Compound & Symmetry & Method & Electron effective mass along [001] [m0] \\
\hline
Al$_{8}$SnO$_{14}$ & Cm & ML-DFT-r2SCAN & 0.53 \\
BiInO$_{3}$ (bismuth indate) & Pnma & ML-DFT-r2SCAN & 0.78 \\
CaAl2Se4 & P4/nbm & ML-r2SCAN+rVV10 & 0.38 \\
LiBaScCl6 & P312 & ML-r2SCAN+rVV10 & 15.9 \\